Pmn21 Cu2ZnSiS4(110) on I4/mmm Bi2O2Se(103); ML-r²SCAN+rVV10 with HSE06 band edges; E_v(Cu₂ZnSiS₄) - E_v(Bi₂O₂Se) 0.50 eV
film of InGaP₂ (100) (P-4m2) [zincblende (110)] on Lu₂O₃ (110) (Ia-3); ML-r²SCAN+rVV10 with HSE06 band edges; E_v(InGaP₂) - E_v(Lu₂O₃) 2.28 eV
film of BaCO₃ (001) (Pnma) on MoS₂ (0001) (P6₃/mmc); ML-r²SCAN+rVV10 with HSE06 band edges; E_v(BaCO₃) - E_v(MoS₂) -0.16 eV
Pm-3m SrTiO3(110) on P2/c MgWO4(010); ML-r²SCAN+rVV10 with HSE06 band edges; E_v(SrTiO₃) - E_v(MgWO₄) 0.76 eV
film of Ba₃SiO₅ (110) (I4/mcm) on ZrSiO₄ (110) (I4₁/amd); ML-r²SCAN+rVV10 with HSE06 band edges; E_v(Ba₃SiO₅) - E_v(ZrSiO₄) 1.91 eV
P4/nmm TmOI(001) on I4/mcm Ba3TiS5(001); ML-r²SCAN+rVV10 with HSE06 band edges (remark: 4f levels left out); E_v(TmOI) - E_v(Ba₃TiS₅) -2.16 eV
film of K₂Se₃ (100) (Cmc2₁) on SnO₂ (100) (P4₂/mnm); ML-r²SCAN+rVV10 with HSE06 band edges; E_v(K₂Se₃) - E_v(SnO₂) 2.47 eV
film of YPO₄ (110) (I4₁/amd) on La₂Zr₂O₇ (110) (Fd-3m); ML-r²SCAN+rVV10 with HSE06 band edges; E_v(YPO₄) - E_v(La₂Zr₂O₇) -1.18 eV
film of BaO (100) (Fm-3m) on SnSb₂Te₄ (0001) (R-3m); ML-r²SCAN+rVV10 with HSE06 band edges; E_v(BaO) - E_v(SnSb₂Te₄) -0.39 eV
film of Sc₂S₃ (001) (Fddd) on Ba₃As₁₄ (010) (P2₁/c); ML-r²SCAN+rVV10 with HSE06 band edges; E_v(Sc₂S₃) - E_v(Ba₃As₁₄) -0.53 eV
film of Xe (100) (Fm-3m) on SiGe (110) (F-43m); ML-r²SCAN+rVV10 with HSE06 band edges; E_v(Xe) - E_v(SiGe) -3.26 eV
film of CrSi₂ (10-10) (P6₂22) on LiC (011) (Immm); ML-r²SCAN+rVV10 with HSE06 band edges; E_v(CrSi₂) - E_v(LiC) 3.40 eV
film of Te (10-10) (P3₁21) on CsO (011) (Immm); ML-r²SCAN+rVV10 with HSE06 band edges; E_v(Te) - E_v(CsO) 0.34 eV
film of CaAgP (10-10) (P-62m) on NaNO₃ (10-14) (R-3c), lattice match 2; ML-r²SCAN+rVV10 with HSE06 band edges; E_v(CaAgP) - E_v(NaNO₃) 4.81 eV
film of AlSb (110) (F-43m) on RuGe (100) (P2₁3); ML-r²SCAN+rVV10 with HSE06 band edges; E_v(AlSb) - E_v(RuGe) -0.29 eV
P42/nmc ZrO2(001) on F-43m ZnS(110); ML-r²SCAN+rVV10 with HSE06 band edges; E_v(ZrO₂) - E_v(ZnS) -2.37 eV